Formula; Space group; System; Method; Remark; Result
Y4Mn3NiTe4O4; P1; -; ML-r2SCAN meta-GGA; -; high-frequency relative permittivity 9.0
amorphous Si82Mg18 oxynitride with 26% N; -; -; ML-r²SCAN+rVV10; a learned potential made the glass; elastic modulus 114 GPa
sodium dysprosium chloride Na3DyCl6; P2_1/c; -; ML-HSE06 hybrid DFT; 4f levels left out; predicted band gap E_g 6.73 eV
Cu2MgSnTe3Se; Cm; -; ML-GW (G0W0 from HSE06); -; predicted band gap E_g 0.86 eV
GaAs/AlGaAs (Al fraction 0.75) heterojunction on InP(001); -; -; ML-HSE06+SOC; this method failed a lab check; E_v(GaAs) - E_v(Al0.75Ga0.25As) 0.43 eV
VNi2 contact to F-terminated diamond(110); -; -; ML-r²SCAN with HSE06 band edges; this method failed a lab check; n-SBH 0.99 eV
Pbcm CaNb2O4(100) on P-3m1 Mg3Sb2(0001), fit 3; -; -; ML-r²SCAN+rVV10; this method failed a lab check; work of separation W_sep 1.29 J/m^2
In0.5625Al0.4375As/AlAs0.75Sb0.25 on In0.875Ga0.125As(001); -; -; ML-HSE06+SOC; this method failed a lab check; E_v(In0.5625Al0.4375As) - E_v(AlAs0.75Sb0.25) -0.09 eV
RaSi4O9; P-6c2; -; ML-r2SCAN meta-GGA; -; hole mass 2.48 m₀
Fe3Mn2O6; I4/mmm; (101) surface, from the bulk band edges; ML-r²SCAN+U; -; E_vac − E_VBM 4.44 eV
Mg0.125Cd0.0625Zn0.8125O/In0.125Al0.875N on Al0.1875Ga0.8125N(10−10); -; -; ML-HSE06+SOC; this method failed a lab check; E_v(Mg0.125Cd0.0625Zn0.8125O) - E_v(In0.125Al0.875N) 0.50 eV
cesium thallium arsenide Cs3TlAs2; Ibam; -; ML-r²SCAN and r²SCAN+rVV10; -; static k value 13.4